{"formula": "RbKAgSeCl", "sg": "P4/nmm", "xc": "ML-r²SCAN+rVV10", "mean electron mass [electron masses]": 0.30}
{"formula": "C10H12Cl2IrO6", "sg": "#15", "xc": "ML-r²SCAN+rVV10", "mean electron mass [electron masses]": 19.3}
{"formula": "HgTl2SiTe4", "sg": "#121", "xc": "ML-r²SCAN+rVV10", "mean electron mass [electron masses]": 0.30}
{"formula": "VAgLiO4", "sg": "#74", "xc": "ML-r²SCAN", "mean electron mass [electron masses]": 4.0}
{"formula": "H30C26N5O7", "sg": "#15", "xc": "ML-r²SCAN", "mean electron mass [electron masses]": 14.4}
{"formula": "InCoCsF6", "sg": "#15", "xc": "ML-r²SCAN+U", "mean electron mass [electron masses]": 0.66}
{"formula": "C26H16MgN4O4", "sg": "R3m", "xc": "ML-r²SCAN+rVV10", "mean electron mass [electron masses]": 6.4}
{"formula": "La5HfGe3N11", "sg": "Cmce", "xc": "ML-r²SCAN", "mean electron mass [electron masses]": 1.65}